Estimates, from a fitted model

The ML-estimated dielectric constant ε_∞ of Ho0.4In1.6Se3 lies near 7.7.
What's the ML-estimated high-frequency relative permittivity of RbCr4GaO14 (P2_1/c, no. 14)? It's 3.69.
As a reference point, MnBi0.05Sb1.95Te4 has an ML-estimated high-frequency dielectric constant of 32.0.